{"compound": "GaW on a ZrO2 substrate, with 2 interfacial O atoms per nm²", "method": "ML-r²SCAN", "remark": "a learned potential made the glass", "unrelaxed work of separation [J/m²]": 1.98}
{"compound": "largely disordered NbTl on an Al2O3 substrate, with 2 interfacial O atoms per nm²", "method": "ML-r²SCAN", "remark": "a learned potential made the glass", "unrelaxed work of separation [J/m²]": 1.70}
{"compound": "AlSr on amorphous HfO2", "method": "ML-r²SCAN", "remark": "a learned potential made the glass", "unrelaxed work of separation [J/m²]": 2.21}
{"compound": "largely disordered LaZr on amorphous Al2O3", "method": "ML-r²SCAN", "remark": "a learned potential made the glass", "unrelaxed work of separation [J/m²]": 3.68}
{"compound": "Ni3Nb on a HfO2 substrate", "method": "ML-r²SCAN", "remark": "a learned potential made the glass", "unrelaxed work of separation [J/m²]": 2.35}
{"compound": "Ba3Zr on a ZrO2 substrate", "method": "ML-r²SCAN", "remark": "a learned potential made the glass", "unrelaxed work of separation [J/m²]": 3.09}
{"compound": "crystalline TaZrC2 on amorphous SiO2", "method": "ML-r²SCAN", "remark": "a learned potential made the glass", "unrelaxed work of separation [J/m²]": 1.05}
{"compound": "crystalline Pt3Al on amorphous ZrO2", "method": "ML-r²SCAN", "remark": "a learned potential made the glass", "unrelaxed work of separation [J/m²]": 1.94}
{"compound": "Cd3Sb on a SiO2 substrate", "method": "ML-r²SCAN", "remark": "a learned potential made the glass", "unrelaxed work of separation [J/m²]": 0.13}
{"compound": "crystalline Nb3CuC4 on amorphous HfO2", "method": "ML-r²SCAN", "remark": "a learned potential made the glass", "unrelaxed work of separation [J/m²]": 1.37}
{"compound": "crystalline TaZrN2 on an Al2O3 substrate", "method": "ML-r²SCAN", "remark": "a learned potential made the glass", "unrelaxed work of separation [J/m²]": 1.06}
{"compound": "AlTa on a HfO2 substrate", "method": "ML-r²SCAN", "remark": "a learned potential made the glass", "unrelaxed work of separation [J/m²]": 2.23}
{"compound": "crystalline Ti3MoN4 on a HfO2 substrate, with 4.5 interfacial O atoms per nm²", "method": "ML-r²SCAN", "remark": "a learned potential made the glass", "unrelaxed work of separation [J/m²]": 4.44}
{"compound": "FeRh on a SiO2 substrate", "method": "ML-r²SCAN", "remark": "a learned potential made the glass", "unrelaxed work of separation [J/m²]": 0.92}
{"compound": "crystalline CuIr on an Al2O3 substrate", "method": "ML-r²SCAN", "remark": "a learned potential made the glass", "unrelaxed work of separation [J/m²]": 1.21}
{"compound": "crystalline HfTiC2 on a ZrO2 substrate", "method": "ML-r²SCAN", "remark": "a learned potential made the glass", "unrelaxed work of separation [J/m²]": 2.05}
{"compound": "Sc on a SiO2 substrate", "method": "ML-r²SCAN", "remark": "a learned potential made the glass", "unrelaxed work of separation [J/m²]": 4.06}
{"compound": "largely disordered RuSi on amorphous Al2O3", "method": "ML-r²SCAN", "remark": "a learned potential made the glass", "unrelaxed work of separation [J/m²]": 1.38}
{"compound": "crystalline Hf3TaN4 on a HfO2 substrate", "method": "ML-r²SCAN", "remark": "a learned potential made the glass", "unrelaxed work of separation [J/m²]": 1.41}
{"compound": "Ba3Ga on a HfO2 substrate", "method": "ML-r²SCAN", "remark": "a learned potential made the glass", "unrelaxed work of separation [J/m²]": 2.39}
{"compound": "Ca3V on amorphous SiO2", "method": "ML-r²SCAN", "remark": "a learned potential made the glass", "unrelaxed work of separation [J/m²]": 3.11}
{"compound": "AlZn on a HfO2 substrate, with 7 interfacial O atoms per nm²", "method": "ML-r²SCAN", "remark": "a learned potential made the glass", "unrelaxed work of separation [J/m²]": 3.91}
{"compound": "HfCo on amorphous HfO2", "method": "ML-r²SCAN", "remark": "a learned potential made the glass", "unrelaxed work of separation [J/m²]": 3.56}
{"compound": "crystalline Ni3Ba on a HfO2 substrate", "method": "ML-r²SCAN", "remark": "a learned potential made the glass", "unrelaxed work of separation [J/m²]": 2.17}